ML-r2SCAN with HSE06 band edges predicts that Sr-site Li in SrSi₇P₁₀ [P1, no. 1] (remark: further charges may be stable) has a (0/−1) defect level above the top of the valence band of 0.48 eV.